Rough figures, taken from calculations and perturbed at random

With approximate HSE06, we obtain for the Li_Zn-N_O complex in zincite (ZnO) (remark: at or just beyond a band edge in HSE06) a thermodynamic -1/-2 level above the valence band of 3.04 eV. Calculations on In occupying one Hf site with the Y-on-Hf substitution as its nearest neighbour in baddeleyite-type HfO2 with approximate HSE06 (remark: the host may rearrange around In_Hf–Y_Hf(0); the host may rearrange around In_Hf(+1); the host may rearrange around Y_Hf(+1)) yield a Fermi-level-dependent binding energy at the host's own trapped hole's level of 0.9 eV. With approximate HSE06, we obtain for As on Ge's site next to P on Ge's site in α-Ge an energy of the +1/0 transition above the valence band top of 0.36 eV. With approximate HSE06, we obtain for F on O's site next to a vacancy of O in hexagonal La2O3 an energy gain upon F_O(+1) + v_O(+2) → F_O–v_O(+3) of -0.01 eV. With approximate HSE06, we obtain for the 1NN complex of a single Ga vacancy with Si on the Ga sublattice in zinc-blende GaAs (remark: v_Ga can rearrange into a lower defect) a Fermi-level-dependent binding energy at the conduction band's bottom of 1.05 eV. With approximate HSE06, we obtain for the B_Al-V_Al pair in wurtzite AlN (remark: B_Al–v_Al can rearrange into a lower defect) a E(-2/-3) − E_VBM of 2.63 eV. With approximate HSE06, we obtain for Cl on C's site next to vanadium (V, which isn't a vacancy) on Si's site in 4H-SiC [P63mc] a pair binding energy (positive means attraction) for $\mathrm{Cl_{C}}^{+1}$ + $\mathrm{vanadium_{Si}}^{-1}$ -> ($\mathrm{Cl_{C}}$-$\mathrm{vanadium_{Si}}$)$^{0}$ of 1.13 eV. Calculations on a missing aluminum atom paired with a missing oxygen atom in rhombohedral LaAlO3 [R-3c] with approximate HSE06 (remark: the host may rearrange around v_Al–v_O(+1)) yield an energy of the +1/-1 transition below the conduction band bottom of 4.31 eV. Calculations on the C_O-Hf_Al complex in α-Al2O3 with approximate HSE06 yield a stabilization energy of the pair in C_O(+1) + Hf_Al(+1) → C_O–Hf_Al(+2) of -0.07 eV. Calculations on the nearest-neighbour configuration of Fe on the Ga sublattice and Be substituting for Ga in β-Ga2O3 with approximate HSE06 yield a ε(-1/-2) above the valence band maximum of 3.8 eV. Calculations on Al_i with charge +3 in ZnS [F-43m] (zinc-blende) with approximate r2SCAN (remark: In r2SCAN a form with the displaced host atom further from the guest, or the host further rearranged, lies up to 0.3 eV below the lowest compact form) yield an activation energy for migration (in all three dimensions) of 1.68 eV. With approximate HSE06, we obtain for the N_O-H_i pair in cubic Sc2O3 [Ia-3] a binding energy (positive if they attract) (N_O(-1) + H_i(+1) → N_O–H_i(0)) of 1.61 eV.